# Machine-learning estimates for materials that may not exist (not simulated directly)

- NiSnSr in C2/m, No. 12: ML-HSE06 predicted band gap 0.00 eV
- Au<sub>5</sub>Ni<sub>2</sub>Os<sub>10</sub>Pd in Amm2, No. 38: ML-HSE06 predicted band gap 0.00 eV
- CuNiPdSe<sub>4</sub> in Imma, No. 74: ML-HSE06 predicted band gap 0.00 eV
- SrFeN in Pnma: ML-HSE06 predicted band gap 0.76 eV
- Al<sub>2</sub>CaO<sub>6</sub>Th in P2<sub>1</sub>/m, No. 11: ML-HSE06 predicted band gap 6.32 eV
- MgO<sub>3</sub>Si in Pna2<sub>1</sub>, No. 33: ML-HSE06 predicted band gap 6.70 eV
- Bi<sub>12</sub>NbO<sub>20</sub> in I23, No. 197: ML-HSE06 predicted band gap 0.00 eV
- Ba<sub>3</sub>Cd<sub>2</sub>Mg<sub>3</sub>S<sub>6</sub>Te<sub>4</sub> in C2, No. 5: ML-HSE06 predicted band gap 1.37 eV
- IrAs2 in P2/c: ML-HSE06 predicted band gap 1.12 eV
- Al<sub>2</sub>BeCdO<sub>9</sub>Zr<sub>2</sub> in Pbcn, No. 60: ML-HSE06 predicted band gap 5.38 eV
- Al<sub>2</sub>Li<sub>2</sub>O<sub>9</sub>Ta<sub>2</sub> in P-3c1, No. 165: ML-HSE06 predicted band gap 5.64 eV
- GeInLaS<sub>4</sub> in P2<sub>1</sub>, No. 4: ML-HSE06 predicted band gap 2.14 eV